Estimates, from a fitted model

# ML-estimated band-gap energy [electronvolts]; ML-estimated volume per atom [Å³/atom]; ML-estimated temperature of fusion [K]; ML-estimated Debye temperature [K]; ML-estimated static relative permittivity
Cs2SnBr4.71Cl1.29 [Fm-3m, No. 225]: 3.3, 34.8, 799, 116, 6.8
GdBe0.8Co0.2O2.968: 3.1, 10.90, 1908, 486, 17
Br6Cs2Se: 2.2, 34.1, 899, 125, 7.8
Na0.3Tl1.7Se: 0.80, 29.4, 790, 113, 40
In0.5YS3B0.5: 2.4, 21.0, 1330, 289, 14
Ba2CeSe5Y: 2.0, 30.4, 1805, 222, 15
Br6PtRb2: 1.8, 31.6, 797, 124, 6.5
Tl0.7Ag0.3Cu3VS4: 1.5, 20.0, 1141, 248, 9